Estimates, from a fitted model

For each compound: ML-estimated volume per atom [Å³]; ML-estimated melting point [K]
EuTeS2O8 is 14.10, 848
silver rhodium tin oxide AgRhSnO4 is 12.48, 1539
EuNaI4O12 is 15.35, 817
intermetallic NdTaPt3 is 18.15, 2019
CuC8Cs6F4 is 25.0, 819
calcium magnesium platinum oxide Ca2MgPtO6 is 11.40, 1886
Ca3MoO6 is 12.91, 2280
In2Na2Se3Br2 is 28.4, 868
ZnCaAs2O7 is 12.59, 1330
BC6OCl5 (C2/c) is 18.22, 504
La2Te0.5Se0.5I2 is 36.3, 1370
CsRb2BiO3 is 25.4, 951
Rb2SCl6 is 27.2, 759
IrB2 (iridium diboride) is 9.13, 1765
Y2S0.05O2.95 is 14.95, 2584
Sr0.9Ca0.1Sn2 (Pbca) is 31.0, 1040